ML-r²SCAN gives MnPd4Pt4 (I4/mmm) a rms Fermi velocity of 4.24 ×10⁵ m/s.

ML-r²SCAN gives hexagonal La8Mg3ZrCu16Rh12 (P-6m2, No. 187) a rms Fermi velocity of 3.59 ×10⁵ m/s.

ML-r²SCAN predicts that rhombohedral Nb5Si6Ge3W4Au9 (R-3m, No. 166) has a rms Fermi velocity of 3.69 ×10⁵ m/s.

ML-r²SCAN predicts that monoclinic W2Co5Cu5 (C2/m, No. 12) has a rms Fermi velocity of 2.45 ×10⁵ m/s.

ML-r²SCAN gives orthorhombic HoPdAl (Pmmn, No. 59) a rms Fermi velocity of 5.02 ×10⁵ m/s.

ML-r²SCAN predicts that monoclinic Th4As3S (P2/c, No. 13) has a rms Fermi velocity of 6.07 ×10⁵ m/s.

ML-r²SCAN gives orthorhombic LaScNiPd (Amm2, No. 38) a rms Fermi velocity of 4.18 ×10⁵ m/s.

ML-r²SCAN predicts that Ti5ZrNb6 (Cmmm) has a rms Fermi velocity of 3.06 ×10⁵ m/s.

ML-r²SCAN gives tetragonal HfTiGa5 (P4/mmm, No. 123) a rms Fermi velocity of 6.77 ×10⁵ m/s.

ML-r²SCAN gives orthorhombic Sr3AlIn2Ag2 (Pnma, No. 62) a rms Fermi velocity of 3.85 ×10⁵ m/s.

ML-r2SCAN+rVV10 predicts that NdOCuZn (R3m) has a rms Fermi velocity of 5.26 ×10⁵ m/s.

ML-r²SCAN predicts that trigonal Ge3WN4 (P-3m1, No. 164) has a rms Fermi velocity of 4.49 ×10⁵ m/s.

ML-r²SCAN predicts that orthorhombic Sc4Ta7NbRu12 (Immm, No. 71) has a rms Fermi velocity of 4.87 ×10⁵ m/s.

ML-r²SCAN gives Zr2AgAl8 (P4/mmm) a rms Fermi velocity of 6.08 ×10⁵ m/s.

ML-r²SCAN gives orthorhombic Sr3Zn3In2 (Cmcm, No. 63) a rms Fermi velocity of 4.20 ×10⁵ m/s.

ML-r2SCAN+U predicts that trigonal Sr3Mn2RhO9 (P-3m1, No. 164) has a rms Fermi velocity of 3.06 ×10⁵ m/s.